# A fitted model's guesses (not simulated directly)

compound & symmetry & functional & remark & highest optical phonon frequency at Γ [cm^-1] \\
\hline
Ba$_{2}$Ti$_{3}$FeNi$_{4}$O$_{16}$ & I4mm, tetragonal & ML-r2SCAN+U & without LO-TO splitting & 778 \\
Hg$_{2}$Ge$_{3}$B$_{6}$Cl$_{2}$O$_{16}$ & P1, triclinic & ML-r2SCANh & without LO-TO splitting & 1324 \\
TlSn$_{4}$Se$_{4}$S$_{2}$ & P2/m, monoclinic & ML-DFT (r2SCAN) & without LO-TO splitting & 255 \\
Rb$_{2}$(SH)I & P2$_{1}$/m, monoclinic & ML-r2SCAN+rVV10 & without LO-TO splitting & 2297 \\